Formula; Symmetry; System; Theory; Remark; Result
SrCuAs; P4/nmm; Sr antisite on the Cu site (Sr_Cu); ML-r2SCAN with HSE06 band edges; further charges may be stable; transition level above valence band (+1/0) 0.49 eV
Ti7SiO16; P-1; Si on Ti's site, in the growth that favours it most; ML-r2SCAN with HSE06 band edges; further charges may be stable; formation energy with Fermi level in mid gap 0.55 eV
RbI(110) covered by Ag(110), coincidence cell 4; -; -; ML-r2SCAN+rVV10 with HSE06 band edges; this method failed a lab check; electron barrier 1.75 eV
monolayer BiOCl on Au(110); -; -; ML-r2SCAN+rVV10 with HSE06 band edges; this method failed a lab check; electron barrier -0.09 eV
Ag(001)–orthorhombic perovskite-type YAlO3(001) interface; -; -; ML-r2SCAN+rVV10 with HSE06 band edges; -; electron barrier 3.55 eV
Ti4Si2N3; R-3m; neutral missing Si atom (v_Si), μ_Si at the Si-rich limit; ML-r2SCAN; -; formation energy 0.23 eV
RbHf2TiP4; P-6m2; -; ML-r2SCAN+rVV10; -; bulk modulus 86 GPa
Bi(0001)–X2 oxyorthosilicate-type Y2SiO5(001) interface; -; -; ML-r2SCAN+rVV10 with HSE06 band edges; -; electron barrier 3.65 eV